All results below come from a machine-learned surrogate that estimates what the named method would give; none is a calculation or measurement. Some random noise has been added.

The short answer is that the ML-r2SCAN interfacial segregation energy (energy at the preferred interface site, taking the semiconductor interior as zero) for substitutional In on the Si site at the junction of Hf and Si(110) (remark: an idealized interface) is about -1.6 eV.
The ML-r2SCAN value of the segregation energy for Al at a site normally held by Ge located at the Ge(001)/YGe boundary (remark: an idealized interface) is -0.9 eV.
The interface segregation energy (referenced to the dopant inside the semiconductor, negative if the best interface site attracts it) for Sn on the Si sublattice at the plane of contact between amorphous Zn0.7Zr0.3O1.3 and Si(001) (remark: an idealized interface; a learned potential made the glass), according to ML-r2SCAN, is 0.0 eV.
The ML-r2SCAN functional places the dopant segregation energy for B on a host lattice site where YIn3 (relaxed from COD 1539399) meets Si(110) (remark: an idealized interface) at -0.6 eV.
